Surrogate-model predictions

## diamond, Zn substituting for C paired with substitutional Sb on the C site at nearest-neighbour distance
ML-HSE06 results
energy lowering upon pairing, Sb_C(+1) + Zn_C(-1) → Sb_C–Zn_C(0): 2.08 eV

## HfO2 (space group Pca21), W on Hf's site next to interstitial Be
ML-HSE06 results
remark: shallow levels aren't counted
transition level above valence band (0/-1): 4.59 eV

## theta-Al2O3 (space group C2/m), N_i-Na_i complex
ML-estimated HSE06 results
binding energy for N_i(0) + Na_i(+1) → N_i–Na_i(+1): 0.23 eV

## β-Ga2O3, 1NN complex of substitutional Li on the Ga site with As substituting for O
ML-HSE06 results
fixed-charge binding energy (q = -1): 1.5 eV